{"formula": "amorphous Al46Sc30La24 oxide", "xc": "ML-r²SCAN", "remark": "a learned potential made the glass", "total dielectric constant (electronic + ionic)": 16.0}
{"formula": "MgCd2Se3", "sg": "Cc", "case": "Mg vacancy, in the growth that favours it most", "xc": "ML-r²SCAN+rVV10 with HSE06 band edges", "remark": "further charges may be stable", "formation energy (EF = Eg/2) [eV]": 1.83}
{"formula": "Rb2Ge4O7", "sg": "P-3m1, no. 164", "case": "neutral point defect Va_O, O-rich growth conditions", "xc": "ML-r²SCAN", "formation enthalpy [eV]": 3.95}
{"formula": "PrNa2AsSeO3", "sg": "P2_1, no. 4", "case": "(102)-oriented surface", "xc": "ML-r²SCAN+rVV10", "γ_surf [J/m^2]": 0.61}